Values estimated by a neural network.

We ran ML-r2SCAN+U on a (1 0 0) slab of cuprous oxide (Fd-3m, no. 227) and found that its ionisation energy is 5.25 eV.
When IrNb on amorphous SiO2 is calculated with ML-DFT (r2SCAN) (remark: a learned potential made the glass), the unrelaxed work of adhesion is 1.85 J m-2.
We ran ML-DFT (r2SCAN) on Ga4Co9Ge2Se2S (P4/mmm, no. 123) and found that its formation energy is -0.16 eV atom⁻¹.
When the Ga0.9375In0.0625P–AlP0.1875As0.8125 heterointerface grown on AlAs(001) is calculated with ML-HSE06 + SOC (remark: this method failed a lab check), the valence-band offset (In0.0625Ga0.9375P minus AlAs0.8125P0.1875) is 0.35 eV.
We ran ML-DFT (r2SCAN) on the (010) surface of CaBiO3 (Pnma) and found that its surface energy σ is 0.66 J m-2.
When TiV2Ga3 (Cmmm, no. 65) is calculated with ML-DFT (r2SCAN), the predicted Eg is 0.00 eV.
We ran ML-r2SCAN+rVV10 with HSE06 band edges on the BiPO4(10-10)/Ag2MoO4(110) heterojunction and found that its valence-band offset (BiPO4 minus Ag2MoO4) is -1.59 eV.
When a (0 1 3) slab of Sc6PdGa2 (Immm, no. 71) is calculated with ML-DFT (r2SCAN), the E_vac − EF is 3.61 eV.
When amorphous Ge46As8Si14Se32 is calculated with ML-r2SCAN+D3 (remark: a learned potential made the glass), the predicted band gap excluding tail states is 1.33 eV.
We ran ML-DFT (r2SCAN) on Yb2Al4SiGeTe10 (I-4) and found that its bulk modulus B0 is 29.3 GPa.
We ran ML-DFT (r2SCAN) on a (1 0 1) slab of ThTc2Ga2 (Fddd, no. 70) and found that its surface energy σ is 1.52 J m-2.
We ran ML-hybrid DFT (HSE06) on Ca2La2FeSn2Au2 (Fdd2, no. 43) and found that its predicted Eg is 0.00 eV.
We ran ML-DFT (r2SCAN) on Na3Ce2MnS6 (C2/m, no. 12) and found that its formation energy is -1.78 eV atom⁻¹.
We ran ML-r2SCAN with hybrid band edges on a monolayer MoTe2 channel with an amorphous Ga0.8Er0.2O1.5 dielectric (remark: a learned potential made the glass; this method failed a lab check; 4f levels left out) and found that its CBO (Ga0.8Er0.2O1.5 relative to MoTe2) is 0.27 eV.
We ran ML-DFT (r2SCAN) on SrScAuGa2 (Imm2) and found that its intraband plasma frequency is 3.54 eV.
We ran ML-DFT (r2SCAN) on ordered ZnSe0.8Te0.2 (Pmm2, no. 25) and found that its hole effective mass mp* is 0.57 m_0.